Estimates for ideal, clean interfaces

Crystal; Method; Remark; Work of separation per unit area [J/m²]
ZrTe₃ (001) grown on orthorhombic BaTiO₃ (100); estimated r²SCAN+rVV10; this method failed a lab check: work of separation; 0.47
P4/mbm V3B2(201) on Fm-3m Ba2MgWO6(110); estimated r²SCAN+rVV10; this method failed a lab check: work of separation; 1.9
TaRu (110) grown on YbSi₂ (10-11); estimated r²SCAN+rVV10; -; 3.31
AlGaAs₂ (100) [zincblende (110)] grown on MgAl₂O₄ (110); estimated r²SCAN+rVV10; -; 1.59
MnF₂ (100) grown on AgCl (110); estimated r²SCAN+rVV10; -; 0.39
Pm-3m TbMg(110) on Pnma Co2Si(100); estimated r²SCAN+rVV10; -; 3.73
InTe (110) grown on ZrSi (010); estimated r²SCAN+rVV10; -; 0.99
PtSe₂ (0001) grown on Ti₃AlN (111); estimated r²SCAN+rVV10; -; 2.06
FePd (101) grown on TlI (010); estimated r²SCAN+rVV10; this method failed a lab check: work of separation; 0.85
HfGe₂ (010) grown on Bi₂GeO₅ (110); estimated r²SCAN+rVV10; this method failed a lab check: work of separation; 1.97
tetragonal BaTiO₃ (100) grown on Na₂S₅ (110); estimated r²SCAN+rVV10; -; 0.65
LiI (111) grown on Ag₂O₃ (110); estimated r²SCAN+rVV10; -; 1.44